Estimated by a model fitted to DFT

| Compound | Symmetry | Case | Method | Remark | Result |
|---|---|---|---|---|---|
| alpha-quartz silicon dioxide | - | Li_i-F_i pair | ML-predicted HSE06 | shallow levels aren't counted | transition level (0/2-) above Ev 7.61 eV |
| m-hafnia | - | H_i-Cu_i pair | ML-estimated HSE06 | shallow levels aren't counted | transition level (0/2-) above Ev 5.2 eV |
| alpha-Al2O3 | R-3c | La on Al's site next to Li on Al's site | surrogate HSE06 | shallow levels aren't counted | double acceptor level (1-/2-) above Ev 2.11 eV |
| monoclinic zirconium dioxide | #14 | Ni_i-Nb_Zr pair | estimated HSE06 | shallow levels aren't counted | donor level (1+/0) above Ev 3.73 eV |